Machine-learning estimates, not calculations

ML-predicted HSE06 gives a nearest-neighbor pair of a Be_Si substitution and substitutional B on the C sublattice in 3C-SiC an energy gain upon B_C(-1) + Be_Si(-1) → B_C–Be_Si(-2) of 0.21 eV.
ML-estimated HSE06 predicts that the 1NN complex of Sr at a site normally held by In with C occupying one In site in zinc-blende InP has a binding energy in the neutral charge state of 2.22 eV.
surrogate r2SCAN predicts that interstitial vanadium diffusion in bixbyite scandium sesquioxide (charge state 0) has a migration barrier of 1.74 eV.
ML-predicted HSE06 gives a complex of a single Sc atom replacing Hf and Y at a site normally held by Hf at nearest-neighbour separation in hafnon, HfSiO4 a reaction energy gain for Sc_Hf(-1) + Y_Hf(-1) → Sc_Hf–Y_Hf(-2) of -0.32 eV.
ML-HSE06 gives a complex of gallium replacing a magnesium atom and interstitial lithium in MgO (Fm-3m) a binding energy with the Fermi level at the conduction band's bottom of 0.8 eV.
ML-estimated HSE06 gives a nearest-neighbor pair of a vacant Zr site and a vacancy on the Zr site in zircon (ZrSiO4) (remark: shallow levels aren't counted) a -2/-4 level relative to the VBM of 2.22 eV.
ML-estimated HSE06 predicts that a single Ti atom replacing Si immediately neighbouring Re on the Si sublattice in Si2N2O (Cmc21) (remark: shallow levels aren't counted) has a -1/-2 ionization level above the VBM of 5.37 eV.
ML-predicted HSE06 gives a complex of a K interstitial and a Na atom at an interstitial site in α-quartz SiO2 a binding energy of the neutral pair of 3.65 eV.